Surrogate-model predictions

| Compound | Theory | Remark | Work of separation [J/m2] |
|---|---|---|---|
| P-3m1 silicon ditelluride (10-10) on top of P6_3/mmc niobium diselenide (0001) | surrogate r2SCAN+rVV10 | - | 0.26 |
| Pm-3m NbIr3(100) on I4/mmm MoSi2(110) | surrogate r2SCAN+rVV10 | - | 5.27 |
| Pm-3m TiIr3(111) on top of P6_3mc cadmium bromide (0001) [4H polytype] | surrogate r2SCAN+rVV10 | this method failed a lab check: work of separation | 0.47 |
| Ccce AuSn4(001) on P-3m1 Ag2F(01-11) | surrogate r2SCAN+rVV10 | - | 1.06 |
| Pm-3m CoGa(110) on top of P6_3/mmc titanium aluminum carbide 312 (0001) | surrogate r2SCAN+rVV10 | - | 4.46 |
| P63/mmc Be(0001) on Pbcn W2C(101) | surrogate r2SCAN+rVV10 | - | 3.94 |
| I4/mcm ditungsten boride (001) on top of Fm-3m iridium(100) | surrogate r2SCAN+rVV10 | - | 7.55 |
| Fm-3m SrO(100) on Cmcm SnSe(111) | surrogate r2SCAN+rVV10 | - | 0.68 |